Surrogate-model predictions

Ti(0001) [P63/mmc]/Ca4Sb2O(001) [I4/mmm] stack; surrogate r²SCAN+rVV10 (remark: this method failed a lab check: work of separation); work of separation: 1.5 J/m²